Task: estimate the ML-r2SCAN result for the Sc₃RuC₄/Si(111) interface.
Answer: specific interface energy γi 0.26 J/m^2

Task: estimate the ML model of a learned potential result for non-crystalline As₀.₀₇Te₀.₉₃.
Answer: density (d) 5.83 g/cm3

Task: estimate the ML-r2SCAN+rVV10 result for SnHgS (P2₁/m, No. 11) (remark: without LO-TO splitting).
Answer: highest optical phonon frequency at Γ 262 1/cm

Q: What does ML-HSE06 give for ZrSr₃O₅ (Immm, No. 71)?
A: The clamped-ion dielectric permittivity ε(∞) is 3.51.

Q: What does ML-r2SCAN give for PaUSr₆CsO₁₃(001) surface (P1̄, No. 2)?
A: The VBM depth below vacuum is 3.63 eV.

Q: What does an ML model of a learned potential give for non-crystalline Ge₀.₈₄As₀.₁₆?
A: The density (d) is 4.90 g/cm3.

Task: estimate the ML-r2SCAN result for SiNi₄Sn₃(111) surface (Cmcm, No. 63).
Answer: E_vac − EF 4.52 eV

Q: What does ML-BEEF-vdW, on RPBE's structures give for the (010) surface of Na2SiS3 (Cc)?
A: The ΔE_ads of H* (DFT, BEEF-vdW) is 1.10 eV.